Estimates, from a fitted model

The ML-estimated mean atomic volume exhibited by HMo3O10Tl is 14.15 Å³.
The ML-estimated E_g of F6La2Se9 is roughly 0.8 electron volts.
So the ML-estimated smallest direct gap of AgSe is 1.52 electron volts.
Yes — the room-temperature ML-estimated bandgap of CrLiO5P is 2.3 electron volts.
Hint: Al0.6Si0.4 has an ML-estimated fundamental gap of 1.30 electron-volts.
The ML-estimated T_m of IrPbSe4 at room temperature is 1100 K.
The ML-estimated Poisson ratio of Ni0.15Pd0.85S is 0.39 (room temperature).
Properties of Fe0.97Cr0.03Sb2
ML-estimated lattice thermal conductivity κ_L: 4.16 W m⁻¹ K⁻¹
The ML-estimated linear thermal expansivity of GeHf2S18W4 is generally given as 2.1 10⁻⁶/K.
Hi all, just a reminder that the ML-estimated energy gap of AsTeRu is 0.80 eV.
ML-estimated static relative permittivity of Br10K4Pt2S at 300 K: 7.5
Bear in mind that Sb1.63Cr0.37Te3 has an ML-estimated thermal conductivity of 0.453 W/mK.